amorphous SiO2/HfO2 with an oxide layer of 75% Mo and 25% B by ML-r2SCAN (remark: a learned potential made the glass; this method failed a lab check; the HfO2 is largely crystalline) -> ΔVt -0.229 V
a-SiO₂/a-HfO₂ interface with Ti–Al oxide interlayer (cation ratio 75:25) by ML-r2SCAN (remark: a learned potential made the glass; this method failed a lab check; the HfO2 is largely crystalline) -> ΔVt 0.006 V
amorphous SiO₂–HfO₂ dielectric stack whose mercury oxide interlayer contains 3.6×10¹⁴ cations per square centimetre by ML-r2SCAN (remark: a learned potential made the glass; this method failed a lab check; the HfO2 is largely crystalline) -> ΔVt -0.661 V
amorphous SiO2/HfO2 with an oxide layer of 50% Mg and 50% Sm, at 3.6×10¹⁴ cations/cm² by ML-r2SCAN (remark: a learned potential made the glass; this method failed a lab check; the HfO2 is largely crystalline) -> ΔVt -0.430 V
a-SiO₂/a-HfO₂ interface with Ce–V oxide interlayer (cation ratio 50:50) by ML-r2SCAN (remark: a learned potential made the glass; this method failed a lab check; the HfO2 is largely crystalline) -> ΔVt -0.439 V
a-SiO₂/a-HfO₂ interface with Sr–La oxide interlayer (cation ratio 75:25) by ML-r2SCAN (remark: a learned potential made the glass; this method failed a lab check; the HfO2 is largely crystalline) -> ΔVt -1.059 V
a-SiO₂/a-HfO₂ interface with Rb–Mg oxide interlayer (cation ratio 50:50) by ML-r2SCAN (remark: a learned potential made the glass; this method failed a lab check; the HfO2 is largely crystalline) -> ΔVt -1.316 V
amorphous SiO2/HfO2 with an oxide layer of 75% La and 25% Sn by ML-r2SCAN (remark: a learned potential made the glass; this method failed a lab check; the HfO2 is largely crystalline) -> ΔVt -0.525 V